# Output of a DFT surrogate for possibly hypothetical materials

[ML-r2SCAN+rVV10] glassy silicon-carbon-nitrogen (49 at.% Si, 27 at.% C and 24 at.% N, density 2.708 g/cm³) (remark: a learned potential made the glass): modulus of elasticity = 239 GPa
[ML-r2SCAN+rVV10] glassy Si–As–Se–S (22 at.% Si, 22 at.% As, 33 at.% Se and 23 at.% S) (remark: a learned potential made the glass): modulus of elasticity = 13.9 GPa
[ML-r2SCAN+rVV10] glassy Si-Al-O-N (cation ratio Si:Al = 87:13, N/(N+O) = 0.4) (remark: a learned potential made the glass): modulus of elasticity = 146 GPa
[ML-r2SCAN+rVV10] amorphous Ta80Ba11La9 oxide (remark: a learned potential made the glass): modulus of elasticity = 81 GPa
[ML-r2SCAN+rVV10] glassy Ge–Si–Te (6 at.% Ge, 13 at.% Si and 81 at.% Te) (remark: a learned potential made the glass): modulus of elasticity = 18.0 GPa
[ML-r2SCAN+rVV10] glassy Al0.56Sc0.26Zr0.18Ox (remark: a learned potential made the glass): modulus of elasticity = 143 GPa
[ML-r2SCAN+rVV10] glassy Ga–Ge–Si–Se (32 at.% Ga, 21 at.% Ge, 19 at.% Si and 28 at.% Se) (remark: a learned potential made the glass): modulus of elasticity = 71 GPa
[ML-r2SCAN+rVV10] glassy Sc0.5Al0.27Sr0.23Ox (remark: a learned potential made the glass): modulus of elasticity = 103 GPa